Crystal	Space group	Case	Method	Remark	Result
Ag2Ti4O9	C2/m	chlorine at the oxygen position	ML-r²SCAN with HSE06 band edges	further charges may be stable	trap level Et − Ev (+1/0) 2.43 eV
AlInTeO6	P4_2nm	-	ML-r²SCAN+U	without LO-TO splitting	highest optical phonon frequency at Γ 809 cm-1